# A fitted model's guesses for materials that may not exist

Compound & Theory & Remark & W_sep [J m⁻²] \\
\hline
ThSeTe bilayer & ML-r2SCAN+rVV10 & this method failed a lab check & 0.278 \\
(IO)2SeO4 bilayer & ML-r2SCAN+rVV10 & this method failed a lab check & 0.385 \\
NbRhSe4 bilayer & ML-r2SCAN+rVV10 & this method failed a lab check & 0.354 \\
bilayer CaHBr & ML-r2SCAN+rVV10 & this method failed a lab check & 0.278 \\